Estimates from a network trained on simulations for materials that may not exist (not calculations):

CaAuCuAl5 [#44] / ML-DFT (r2SCAN) / formation energy per atom -0.4 eV atom⁻¹
Ni2HfBr4Cl2 [C2/m] / ML-r²SCAN+rVV10 / formation energy per atom -1.1 eV atom⁻¹